Surrogate-model predictions

| crystal | functional | remark | ideal work of separation (W_sep) [J m⁻²] |
|---|---|---|---|
| NiAl (110) bonded to BiOCl (001) (matlockite type) | ML-r2SCAN+rVV10 | this method failed a lab check: a work of adhesion's change between two substrates | 0.3 |